However they are worded, all statements below give machine-learned estimates of the named method's results, not calculations or measurements. Some random noise has been added.

Entry for an interface between lanthanum and silicon(110) containing the Cl_i defect (remark: an idealized interface): surrogate r2SCAN bulk-to-interface segregation energy = -5.47 eV.
Surrogate r2SCAN segregation energy per dopant atom for tin substituting for Si sitting between the yttrium dicarbide film and the silicon(110) surface (remark: an idealized interface): -0.2 eV.
We report the surrogate r2SCAN bulk-to-interface transfer energy (dopant energy at the best interface site minus that in the semiconductor) for an interface between magnesium and silicon(111) containing substitutional phosphorus on the Si site (remark: an idealized interface) as -0.7 eV.
[surrogate r2SCAN] The bulk-to-interface transfer energy (dopant energy at the best interface site minus that in the semiconductor) for HfSn on silicon(001) with bismuth on the Si sublattice at the interface (remark: an idealized interface) is -1.3 eV.
The best-site segregation energy (interface minus semiconductor interior) obtained with surrogate r2SCAN for the hafnium interstitial at the boundary between silicon(001) and a film of a-SiO1.22N0.52 (remark: an idealized interface; a learned potential made the glass) is -1.0 eV.
Result for the Ti_i defect in the interfacial region of cobalt disilicide/germanium(111) (remark: an idealized interface), surrogate r2SCAN level, minimum segregation energy (interface minus semiconductor interior, at the most favourable site): -2.8 eV.
